Crystal & Space group & Functional & Intensity of the strongest IR band [km/mol] \\
\hline
ZnO(CO3) & P21/c & ML-r2SCAN+U and HSE06 & 1249 \\